Formula & Symmetry & Theory & Result \\
\hline
CaZr(PaO$_4$)$_2$ & I-4m2 & ML-DFT (r2SCAN) & maximum thickness-mode electromechanical coupling coefficient k_t² 0.1 % \\
Ba$_2$YV$_2$F$_{11}$ & P3$_2$ & ML-hybrid DFT (HSE06) & energetic preference for ferromagnetism over the lowest-lying alternative ordering -9 meV per magnetic atom \\
Al$_4$H$_{16}$B$_2$N$_2$ & P-1 & ML-r2SCAN+rVV10 & predicted logarithmic volume derivative of the minimum direct bandgap 1.1 eV \\
Pt$_2$WFe$_3$ & P6$_3$/mmc & ML-DFT (r2SCAN) & reflectance trough wavelength 517 nm \\
Rb$_2$ScGaO$_4$ & P-3m1 & ML-r2SCAN shifted to the HSE06 gap & Δn(λ → ∞) 0.05 \\
In2WTeO8 & Cmmm & ML-DFT (r2SCAN) & average sound velocity 3.5 km s⁻¹ \\
La$_3$ZnAl$_3$Sn$_2$ & P-62m & ML-DFT (r2SCAN) & imaginary part of the interband dielectric function at 5 eV 6.5 \\
SrNiPt$_3$O$_8$ & R-3m & ML-r2SCAN+U shifted to the HSE06 gap & Δn(λ → ∞) 0.3 \\
Y$_4$TaRu$_5$ & P-31m & ML-DFT (r2SCAN) & root-mean-square Fermi velocity 6.7 ×10⁵ m/s \\
Y$_2$HfTe$_5$ & Pnma & ML-hybrid DFT (HSE06) & electronic part of the polarisability (α$_{el}$) 43 Å³ per formula unit \\
Y5Mg4In & P4/mmm & ML-DFT (r2SCAN) & perceptual lightness L* 78 \\
Ba$_2$PbIn$_2$O$_6$ & I4/mmm & ML-DFT (r2SCAN) & B/G 2.4 \\